Calculated results with some random noise added

compound; space group; case; functional; remark; acceptor ionization energy (0/−) [eV]
monoclinic HfO2; P21/c; C_O-F_i associate; approximate HSE; "the host may rearrange around C_O–F_i(-1); C_O–F_i can rearrange into a lower defect"; 3.74